Estimated by a model fitted to DFT

TbHg(100) (Pm-3m)/ZnV2O6(201) (C2/m) stack
functional: estimated r²SCAN+rVV10
remark: this method failed a lab check: work of separation
interfacial work of separation: 3.49 J/m²

Pnma Cr3C2(100) on Pm-3m HfIr3(100)
functional: estimated r²SCAN+rVV10
interfacial work of separation: 5.92 J/m²

V(110) on a Mo2C(101) substrate
functional: estimated r²SCAN+rVV10
remark: this method has passed no lab check, and failed one on pairs that react
interfacial work of separation: 5.13 J/m²

SrF2(110) (Fm-3m)/AlGaAs2(112) (P-4m2) [zincblende (110)] stack
functional: estimated r²SCAN+rVV10
interfacial work of separation: 0.91 J/m²

Li(110) on a CoSi2(111) substrate
functional: estimated r²SCAN+rVV10
remark: this method has passed no lab check, and failed one on pairs that react
interfacial work of separation: 2.48 J/m²

Ta2Se(001) (P4/nmm)/Ba2OTe(001) (P4/nmm) stack
functional: estimated r²SCAN+rVV10
remark: this method failed a lab check: work of separation
interfacial work of separation: 0.39 J/m²

Fe(110) (Im-3m)/TiSb2(110) (I4/mcm) stack
functional: estimated r²SCAN+rVV10
interfacial work of separation: 3.23 J/m²

Hf5Si3(10-11) (P6_3/mcm)/ScGe2(021) (Cmcm) stack
functional: estimated r²SCAN+rVV10
interfacial work of separation: 2.95 J/m²

Ta(110) (Im-3m)/WB(112) (I4_1/amd) stack
functional: estimated r²SCAN+rVV10
interfacial work of separation: 5.49 J/m²

Pnma PdSi(011) on Pm-3m PaIr3(110)
functional: estimated r²SCAN+rVV10
interfacial work of separation: 3.97 J/m²

TiN(100) (Fm-3m)/LaRu2(110) (Fd-3m) stack
functional: estimated r²SCAN+rVV10
interfacial work of separation: 2.75 J/m²

WTe2(001) (Pmn2_1)/Ti3AlC(100) (Pm-3m) stack
functional: estimated r²SCAN+rVV10
interfacial work of separation: 1.04 J/m²